# Output of a DFT surrogate for known or invented materials (not calculations)

When LaCuAl5 in No. 123 is calculated with ML-r2SCAN meta-GGA, the hyperbolic bandwidth is 0.00 eV.
We ran ML-r2SCAN meta-GGA on Hf3MgTi9In3Pt2 in No. 187 and found that its hyperbolic bandwidth is 0.00 eV.
We ran ML-r2SCAN meta-GGA on Sc3NiPt2In3 in No. 189 and found that its hyperbolic bandwidth is 0.00 eV.
When Y3IrCu2Al3 in No. 189 is calculated with ML-r2SCAN meta-GGA, the hyperbolic bandwidth is 0.00 eV.
We ran ML-r2SCAN meta-GGA on SmPtP in P-6m2 and found that its hyperbolic bandwidth is 0.00 eV.
When TaPtV in No. 194 is calculated with ML-r2SCAN meta-GGA, the hyperbolic bandwidth is 0.00 eV.
We ran ML-r2SCAN meta-GGA on HfTi2NbGe2C in No. 139 and found that its hyperbolic bandwidth is 0.00 eV.
We ran ML-r2SCAN meta-GGA on YNi3 in No. 166 and found that its hyperbolic bandwidth is 0.00 eV.
When ReMoAl in I4/mmm is calculated with ML-r2SCAN meta-GGA, the hyperbolic bandwidth is 0.00 eV.
We ran ML-r2SCAN meta-GGA on GaRh2Pt in No. 99 and found that its hyperbolic bandwidth is 0.00 eV.
When Ti2PtAl3 in No. 194 is calculated with ML-r2SCAN meta-GGA, the hyperbolic bandwidth is 0.00 eV.
We ran ML-r2SCAN meta-GGA on YPd2GaGe2 in No. 194 and found that its hyperbolic bandwidth is 0.00 eV.
We ran ML-r2SCAN meta-GGA on LaAl5 in No. 11 and found that its hyperbolic bandwidth is 0.00 eV.
When TlBe2S2 in No. 139 is calculated with ML-r2SCAN meta-GGA, the hyperbolic bandwidth is 0.56 eV.
When SrCu5As2 in No. 71 is calculated with ML-r2SCAN meta-GGA, the hyperbolic bandwidth is 0.00 eV.
We ran ML-r2SCAN meta-GGA on CaCu2Zn5 in No. 71 and found that its hyperbolic bandwidth is 0.00 eV.